Surrogate-model predictions

We ran surrogate r2SCAN+rVV10 on ZnSiAs₂(110) on an YCrO₃(001) substrate and found that its work of separation is 1.58 J m⁻².
When the La(001)/ScN(001) interface is calculated with surrogate r2SCAN+rVV10 (remark: this method failed its lab check), the work of separation is 1.26 J m⁻².